According to ML-HSE06 with spin-orbit coupling where it matters, over all directions, CsPd(SO4)2 (P-1, #2) has an electron effective mass m* of 4 m_e.

According to ML-r²SCAN+rVV10, SmAg3Te3 (R-3) has an electron effective mass m* of 0.4 m_e.

According to ML-r²SCAN+rVV10, Mg9Zn11H8O16 (I-43m) has an electron effective mass m* of 0.4 m_e.

At the ML-r²SCAN, without spin-orbit coupling, over all directions level, GeLaAlO4 (I4mm, #107) shows an electron effective mass m* of 0.6 m_e.